Machine-learning estimates, not calculations

surrogate r2SCAN+rVV10 predicts that a SrAgP (0001)/WS2 (0001) junction has an ideal work of separation of 0.9 J m-2.